Predictions of a model fitted to DFT for possibly hypothetical materials

InxGa1−xP (x = 0.5625)/InP heterojunction on GaSb(001) | ML-HSE06 with spin–orbit coupling (remark: this method failed a lab check) | hole barrier from the first layer into the second 0.18 eV
P-3m1 MgCl2(0001) on R-3m NaRhO2(10-14) | ML-r2SCAN+rVV10 (remark: this method failed a lab check) | work of separation 0.28 J/m²
amorphous Be0.5Al0.5O0.91N0.23/WSe2 monolayer stack | ML-r2SCAN with hybrid band edges (remark: a learned potential made the glass; this method failed a lab check) | electron barrier 2.07 eV
Co2 Na1 Nb2 (Fddd) | ML-DFT (r2SCAN) | predicted band gap 0.00 eV
amorphous Ta64Al36 oxynitride with 7% N | ML-r2SCAN+rVV10 (remark: a learned potential made the glass) | formation energy -2.94 eV/atom
O3 Zn1 Zr1(0001) (R-3), from the bulk band edges | ML-hybrid DFT (HSE06) | ionization energy 7.49 eV
In2 O1 (Cmcm) | ML-DFT (r2SCAN) | formation energy -0.90 eV per atom
Si1−xGex (x = 0.3125)/AlxGa1−xP (x = 0.5625) heterojunction on GaP(001) | ML-HSE06 with spin–orbit coupling (remark: this method failed a lab check) | hole barrier from the first layer into the second 0.87 eV
F8 Rb23 S8 Tl1 (P1) | ML-hybrid DFT (HSE06) | predicted band gap 2.83 eV
(C8H12N2)(C2H2O4) (P-1) | ML-r2SCAN+rVV10 | electron effective mass 4.6 electron masses
FeS2(100) covered by TiGa3(001) | ML-r2SCAN+rVV10 with HSE06 band edges (remark: this method failed a lab check) | electron barrier 0.41 eV
Au4 Y5(102) (P21/c) | ML-DFT (r2SCAN) | surface energy 1.10 J/m²
Y2InTe4 (R-3m) | ML-DFT (r2SCAN) | bulk modulus 20.2 GPa
amorphous Nb93Y7 oxide | ML-r2SCAN+rVV10 (remark: a learned potential made the glass) | density 4.26 g/cm³
O9 Sr3 W2 (R-3c) | ML-r2SCAN+rVV10 | bulk modulus 91 GPa
Li2S(111)/Cu2HgSiTe4(110) heterointerface | ML-r2SCAN+rVV10 with HSE06 band edges | valence offset (film less substrate) -1.09 eV